Estimated by a model fitted to DFT

ML-estimated HSE06 run on InGaZnO4 (P2/m), Be on Zn's site next to interstitial Co, an ordered alloy (remark: shallow levels aren't counted) finished: transition level ε(2+/3+) measured down from the CBM = 2.71 eV
ML-r²SCAN run on Al2O3 (R-3c), Sn migration by the interstitial mechanism, corundum, charge +2 finished: migration barrier = 2.51 eV
ML-estimated HSE06 run on alpha-quartz SiO2 (P3221), Sn on Si's site next to a vacancy of O finished: pair binding energy ((Sn_Si–V_O) (q = -1) formed from Sn_Si (q = -1) + V_O (q = 0), positive = bound) = 1.89 eV
ML-HSE06 run on monoclinic zirconia (P21/c), Cu–Re defect pair (Cu_Zr–Re_Zr) (remark: shallow levels aren't counted) finished: transition level ε(0/+) measured from the VBM = 2.38 eV
estimated HSE06 run on 4H-silicon carbide, substitutional Sb impurity at the C site neighboring a vanadium interstitial defect finished: pair binding energy ((Sb_C–vanadium_i) (q = +1) formed from Sb_C (q = +1) + vanadium_i (q = 0), positive = bound) = 0.5 eV
estimated HSE06 run on HfZrO4 (Pc), C on O's site next to interstitial Cr, an ordered alloy finished: pair binding energy ((C_O–Cr_i) (q = -3) formed from C_O (q = -2) + Cr_i (q = -1), positive = bound) = 0.31 eV
ML-predicted HSE06 run on monoclinic gallium oxide, C–Li defect pair (C_Ga–Li_i) (remark: shallow levels aren't counted) finished: transition level ε(2+/3+) measured from the VBM = 0.08 eV
ML-estimated HSE06 run on anatase TiO2 (I41/amd), Ag on Ti's site next to W on Ti's site finished: pair binding energy (neutral defects, positive = bound) = 4.45 eV